Task: estimate the ML-r²SCAN result for LiSrLuF6 (P-31c).
Answer: stiffness coefficient c44 34.6 GPa